Machine-learning estimates, not calculations

Calculations on cubic TiRe (100) on an orthorhombic Sr2Ge (100) substrate with surrogate r2SCAN+rVV10 (remark: this method failed a lab check: work of separation) yield a work per unit area to separate the interface into two free surfaces of 2.1 J m⁻².
Calculations on monoclinic Hf2Te (100) on a rhombohedral Ni3C (11-23) substrate with surrogate r2SCAN+rVV10 yield a work per unit area to separate the interface into two free surfaces of 2.9 J m⁻².
Calculations on cubic LaMg (110) on a rhombohedral AlF3 (11-20) substrate with surrogate r2SCAN+rVV10 (remark: this method failed a lab check: work of separation) yield a work per unit area to separate the interface into two free surfaces of 0.9 J m⁻².
Calculations on cubic Cu (100) on an orthorhombic Rb2PtS2 (001) substrate with surrogate r2SCAN+rVV10 (remark: this method failed a lab check: work of separation) yield a work per unit area to separate the interface into two free surfaces of 0.5 J m⁻².
Calculations on C2/m Sr2Ru3O10(100) on Pnma NiGe(001) with surrogate r2SCAN+rVV10 yield a work per unit area to separate the interface into two free surfaces of 1.8 J m⁻².
Calculations on I41/amd TbAsO4(100) on R-3m KNdS2(0001) with surrogate r2SCAN+rVV10 yield a work per unit area to separate the interface into two free surfaces of 0.4 J m⁻².
With surrogate r2SCAN+rVV10, we obtain for Pm-3m CoAl(100) on P3121 GeO2(01-11) (remark: this method failed a lab check: work of separation) a work per unit area to separate the interface into two free surfaces of 3.1 J m⁻².
Calculations on orthorhombic Ni3B (001) on a cubic La (100) substrate with surrogate r2SCAN+rVV10 yield a work per unit area to separate the interface into two free surfaces of 3.8 J m⁻².
Calculations on tetragonal CoGa3 (111) on a rhombohedral SrSn2As2 (0001) substrate with surrogate r2SCAN+rVV10 yield a work per unit area to separate the interface into two free surfaces of 1 J m⁻².
With surrogate r2SCAN+rVV10, we obtain for Ga (010) on MnP-type PtSi (210) (remark: this method has passed no lab check, and failed one on pairs that react) a reversible work per unit area to separate the interface into two free surfaces of 2 J m⁻².
With surrogate r2SCAN+rVV10, we obtain for rhombohedral Pd20Te7 (01-12) on a cubic Pd3Sn (100) substrate a work per unit area to separate the interface into two free surfaces of 2.8 J m⁻².
With surrogate r2SCAN+rVV10, we obtain for cubic ScNi2 (110) on a cubic Rb2O (110) substrate (remark: this method failed a lab check: work of separation) a work per unit area to separate the interface into two free surfaces of 1.8 J m⁻².